Machine-learning estimates, not calculations

cassiterite (SnO$_{2}$), C-on-O substitution paired with a Si-on-Sn substitution (C$_\text{O}$–Si$_\text{Sn}$) / ML-HSE06 / E$_{b}$ (positive = bound) for Fermi level at the conduction band minimum: 0.62 eV
monoclinic HfO$_{2}$ (space group No. 14), Ag-on-Hf substitution paired with a Si-on-Hf substitution (Ag$_\text{Hf}$–Si$_\text{Hf}$) / estimated HSE06 / E$_{b}$ (positive = bound) for neutral pair from neutral constituents: 1.13 eV
indium gallium zinc oxide (InGaZnO$_{4}$) (space group No. 10), Fe-on-Ga substitution paired with a P-on-Ga substitution (Fe$_\text{Ga}$–P$_\text{Ga}$), ordered alloy structure / ML-predicted HSE06 / E$_{b}$ (positive = bound) for Fermi level at the valence band maximum: -0.22 eV
β-Ga2O3 (space group C2/m), K on Ga's site next to Li on Ga's site / ML-HSE06 / E$_{b}$ (positive = bound) for (K$_\text{Ga}$–Li$_\text{Ga}$)$^{-3}$ formed from K$_\text{Ga}^{-2}$ + Li$_\text{Ga}^{-1}$: 0.23 eV
gallium nitride (GaN), Si-on-Ga substitution paired with a Sr-on-Ga substitution (Si$_\text{Ga}$–Sr$_\text{Ga}$) / ML-HSE06 / E$_{b}$ (positive = bound) for (Si$_\text{Ga}$–Sr$_\text{Ga}$)$^{+1}$ formed from Si$_\text{Ga}^{+1}$ + Sr$_\text{Ga}^{0}$: 0.45 eV
sinoite (Si$_{2}$N$_{2}$O), Cl-on-N substitution paired with a Fe interstitial defect (Cl$_\text{N}$–Fe$_\text{i}$) / ML-predicted HSE06 / E$_{b}$ (positive = bound) for neutral pair from neutral constituents: 0.92 eV
4H-SiC, Co interstitial defect paired with a Ni interstitial defect (Co$_\text{i}$–Ni$_\text{i}$) / estimated HSE06 / E$_{b}$ (positive = bound) for Fermi level at the valence band maximum: -0.68 eV
Cu2O (space group Pn-3m), Ge on Cu's site next to Hf on Cu's site / ML-HSE06 / E$_{b}$ (positive = bound) for neutral pair from neutral constituents: 0.78 eV
Ge, substitutional In paired with substitutional Te (In$_\text{Ge}$–Te$_\text{Ge}$) / estimated HSE06 / E$_{b}$ (positive = bound) for (In$_\text{Ge}$–Te$_\text{Ge}$)$^{+1}$ formed from In$_\text{Ge}^{-1}$ + Te$_\text{Ge}^{+2}$: 0.89 eV